Estimates, from a fitted model

One useful number: cubic KS3U (Pm-3m, #221) has an ML-estimated formation enthalpy of -1.64 eV/atom.